compound	symmetry	functional	formation energy [eV/atom]
orthorhombic TlBa4SbO8	Cmmm, No. 65	ML-DFT (r2SCAN)	-2.37